Neural-network predictions for materials that may not exist (not first-principles results)

With ML-DFT-r2SCAN, we obtain for Ta5B6 on AlGaN2(0001) an interfacial energy σ of 1.47 J/m^2.

With ML-DFT-r2SCAN, we obtain for Pt in contact with InGaP₂(110) an interfacial energy σ of -1.42 J/m^2.

Calculations on Pd₅B₂ in contact with InAlAs₂(001) with ML-DFT-r2SCAN yield an interfacial energy σ of 0.54 J/m^2.

Calculations on Nb3Sn on Ge(110) with ML-DFT-r2SCAN yield an interfacial energy σ of 0.52 J/m^2.